Task: estimate the ML-r2SCAN+rVV10 result for triclinic LiPuH2Cl8 in P-1.
Answer: separation of the two highest valence bands in the VBM spin channel 0.07 eV